Machine-learning estimates, not calculations

wurtzite gallium(III) nitride, complex formed by the manganese interstitial and the lithium interstitial by ML-hybrid DFT (HSE06) => Eb ((Li_i-Mn_i) (q = 0) from Li_i (q = +1) + Mn_i (q = 0) + e⁻, energy cost of separating the pair) 0.29 eV
cubic yttrium(III) oxide, complex formed by zirconium incorporated on the yttrium sublattice and tungsten incorporated on the yttrium sublattice by ML-hybrid DFT (HSE06) => Eb ((W_Y-Zr_Y) (q = 0) from W_Y (q = 0) + Zr_Y (q = 0), energy cost of separating the pair) 0.57 eV